However they are worded, all statements below give machine-learned estimates of the named method's results, not calculations or measurements. Some random noise has been added.

Evaluating the interstitial binding energy (relative to the existing neutral cluster and a distant neutral interstitial, positive if bound) for an extra Cu atom between lattice sites held at a single Be2V defect in diamond cubic Si (Fd-3m) with surrogate HSE gives 2.9 eV.
For an Ag–Mg defect pair ($\mathrm{Ag_{i}}$–$\mathrm{Mg_{Si}}$) in Si, the binding energy (positive if they attract) (between neutral defects) expected from surrogate HSE is 1.86 eV.
According to surrogate HSE, the interstitial trapping energy for the defect in diamond cubic elemental silicon (Fd-3m) made by adding an interstitial Co atom to a vacancy with one Mg on neighbouring lattice sites (remark: all defects neutral) equals 2.5 eV.
The surrogate HSE number for the neutral-interstitial binding energy of diamond cubic elemental silicon containing Mo at an interstitial site attached to a vacancy whose nearest neighbours include four Bi is 0.5 eV.
The surrogate HSE functional places the pair binding energy for neutral defects (energy cost of separating the pair) for Na on Si's site next to Sr on Si's site in diamond cubic Si (Fd-3m) at 3.0 eV.
